{"compound": "R-3 Zn2SiO4(21-31) on Cmce BaSiN2(010)", "method": "ML-r2SCAN+rVV10", "remark": "this method failed a lab check", "work of separation (WoS) [J/m²]": 1.30}
{"compound": "SrSn(010)/thulium nitride (100) stack", "method": "ML-r2SCAN+rVV10", "remark": "this method failed a lab check", "work of separation (WoS) [J/m²]": 0.66}
{"compound": "potassium niobate (010)/gallium phosphide (110) stack", "method": "ML-r2SCAN+rVV10", "remark": "this method failed a lab check", "work of separation (WoS) [J/m²]": 1.09}
{"compound": "Ti2AlN(0001)/strontium peroxide (001) stack, lattice match 2", "method": "ML-r2SCAN+rVV10", "remark": "this method failed a lab check", "work of separation (WoS) [J/m²]": 6.96}